* 69.3SnO₂–20.9In₂O₃–5.9Al₂O₃–3.9Ga₂O₃ glass (mol%): ML-r2SCAN with HSE06's shift (remark: a learned potential made the glass; this method failed a lab check) refractive index at 633 nm 2.05